A fitted model's guesses (not calculations).

## Ir on GaP(110)
ML-DFT-r2SCAN results
interface energy per unit area: 0.68 J/m2

## Tb on top of α-Ga2O3(11-20)
ML-DFT-r2SCAN results
interface energy per unit area: -7.10 J/m2

## TiNi2Ga on F-terminated diamond(001)
ML-DFT-r2SCAN results
interface energy per unit area: -2.33 J/m2

## ZrB2 on Ga2AsSb(001)
ML-DFT-r2SCAN results
interface energy per unit area: 1.74 J/m2

## HfB2 on top of InP(100)
ML-DFT-r2SCAN results
interface energy per unit area: 1.56 J/m2

## PtGa2 on top of GaN(10-10)
ML-DFT-r2SCAN results
interface energy per unit area: 1.44 J/m2

## VNi3 on top of GaN(000-1)
ML-DFT-r2SCAN results
interface energy per unit area: 1.99 J/m2

## BeAu on top of Si(100)
ML-DFT-r2SCAN results
interface energy per unit area: 0.89 J/m2